Estimated by a model fitted to DFT

Lu on Al's site next to a vacancy of O in alpha-Al2O3 [R-3c] was studied in ML-estimated HSE06, where its binding energy (positive if they attract) (Lu_Al(0) + v_O(+1) → Lu_Al–v_O(+1)) equals 0.92 eV.
Within estimated HSE06, the (Re_Si + H_i) complex in beta-silicon nitride is found to have a binding energy (positive if they attract) (Re_Si(+1) + H_i(+1) → Re_Si–H_i(+2)) of -0.55 eV.
The (F_i + N_i) complex in wurtzite gallium nitride [#186] was studied in ML-estimated HSE06, where its binding energy (positive if they attract) (between neutral defects) equals 2.4 eV.
The (Br_O + Re_Si) complex in quartz (silica) [#154] was studied in ML-estimated HSE06, where its binding energy (positive if they attract) (Br_O(-1) + Re_Si(-1) → Br_O–Re_Si(-2)) equals 0.59 eV.